Machine-learning estimates, not calculations

Calculations on the ditantalum boride (001) (I4/mcm)/silver gallium sulfide (101) (I-42d) interface with ML-estimated r2SCAN+rVV10 (remark: this method failed a lab check: work of separation) yield a work per unit area to separate the interface into two free surfaces of 3.03 J/m^2.
Calculations on the SrHg(111) (Pm-3m)/molybdenum phosphide (0001) (P-6m2) interface with ML-estimated r2SCAN+rVV10 yield a work per unit area to separate the interface into two free surfaces of 2.45 J/m^2.